ML-r²SCAN+rVV10 with HSE06 band edges predicts that Ta (110) bonded to BeAl2O4 (100) (olivine type) has an electron barrier height of 4.3 eV. ML-r²SCAN+rVV10 with HSE06 band edges predicts that Ga (010) bonded to La2O3 (0001) (A-type sesquioxide type) has an electron barrier height of 2.0 eV.